Co [Fm-3m], dilute Te solute
functional: ML-r2SCAN
E$_{sol}$ relative to the pure solute element: 1.35 eV

fcc Al, In at infinite dilution
functional: ML-r2SCAN
E$_{sol}$ relative to the pure solute element: 0.82 eV

Nb [Im$\bar{3}$m, no. 229], V at infinite dilution
functional: ML-r2SCAN
E$_{sol}$ relative to the pure solute element: 0.25 eV